Compound	Symmetry	Theory	Direction-averaged coefficient of linear thermal expansion (CLTE) at 300 K [ppm/K]
ZrSb2P2Ru2	Pbcn, orthorhombic	ML-r2SCAN meta-GGA	7.6